# Approximate values from a learned model for materials that may not exist

With ML-r2SCAN, we obtain for amorphous Fe74Zn13B9Mo4 alloy (remark: a learned potential made the glass; the modulus is about 15% above a fully relaxed glass's) a modulus of elasticity in tension of 138 GPa. With ML-r2SCAN+rVV10, we obtain for amorphous Hf62Al24W14 oxide (remark: a learned potential made the glass) a modulus of elasticity in tension of 123 GPa. With ML-r2SCAN+rVV10, we obtain for a-Sb12Ge32Te31Si25 (remark: a learned potential made the glass) a modulus of elasticity in tension of 41 GPa. With ML-r2SCAN, we obtain for amorphous Fe57Co33Ta6B4 alloy (remark: a learned potential made the glass; the modulus is about 15% above a fully relaxed glass's) a modulus of elasticity in tension of 157 GPa. With ML-r2SCAN+rVV10, we obtain for amorphous 33.1Bi2O3-56.1TeO2-10.8Ta2O5 (mol%) (remark: a learned potential made the glass) a modulus of elasticity in tension of 48 GPa. Calculations on amorphous 27.4Al2O3-47.1HfO2-25.5ZrO2 (mol%) with ML-r2SCAN+rVV10 (remark: a learned potential made the glass) yield a modulus of elasticity in tension of 150 GPa. With ML-r2SCAN+rVV10, we obtain for amorphous 25Ta2O5-46.2ZrO2-28.7HfO2 (mol%) (remark: a learned potential made the glass) a modulus of elasticity in tension of 120 GPa. Calculations on amorphous Fe58Si36Ga6 alloy with ML-r2SCAN (remark: a learned potential made the glass; the modulus is about 15% above a fully relaxed glass's) yield a modulus of elasticity in tension of 164 GPa. Calculations on a-Ga25Ag3S72 with ML-r2SCAN+rVV10 (remark: a learned potential made the glass) yield a modulus of elasticity in tension of 25 GPa. Calculations on a-Ge7Sn14Te38Se41 with ML-r2SCAN+rVV10 (remark: a learned potential made the glass) yield a modulus of elasticity in tension of 19 GPa. With ML-r2SCAN+rVV10, we obtain for a-Sb39Ge7S54 (remark: a learned potential made the glass) a modulus of elasticity in tension of 21 GPa. With ML-r2SCAN+rVV10, we obtain for amorphous Ta56Al28Zr16 oxide (remark: a learned potential made the glass) a modulus of elasticity in tension of 106 GPa.